Compound, Method, Hole barrier from the film into the substrate [eV]
hexagonal GaS(0001)/cubic KZnF3(110) interface, ML-r2SCAN+rVV10 with HSE06 band edges, 3.0
cubic CdSe(110)/monoclinic In6S7(101) interface, ML-r2SCAN+rVV10 with HSE06 band edges, -0.9
"defect chalcopyrite ZnAl2Se4(100)/cubic SrO(100) interface, lattice match 2", ML-r2SCAN+rVV10 with HSE06 band edges, -1.8
monoclinic Ag2SiS3(001)/SiO2(101) (P41212) interface, ML-r2SCAN+rVV10 with HSE06 band edges, 3.1
cubic GeTe(100)/X1-La2SiO5(010) interface, ML-r2SCAN+rVV10 with HSE06 band edges, 3.5
rhombohedral Ba2NF(10-14)/tetragonal CuGaS2(101) interface, ML-r2SCAN+rVV10 with HSE06 band edges, 0.9
Fmmm Rb2P3(111) on Pbca PdSe2(001), ML-r2SCAN+rVV10 with HSE06 band edges, 0.2
cubic ZnS(111)A/rhombohedral NaLuS2(10-14) interface, ML-r2SCAN+rVV10 with HSE06 band edges, 0.3
Pnma YScO3(100) on I-42d ZnSnSb2(100), ML-r2SCAN+rVV10 with HSE06 band edges, -3.5
cubic InSb(110)/orthorhombic Au2O3(110) interface, ML-r2SCAN+rVV10 with HSE06 band edges, 1.1
orthorhombic YAlO3(001)/cubic CdSe(110) interface, ML-r2SCAN+rVV10 with HSE06 band edges, -1.9
wurtz-stannite AgCd2GaS4(010)/rock-salt LiI(100) interface, ML-r2SCAN+rVV10 with HSE06 band edges, 0.2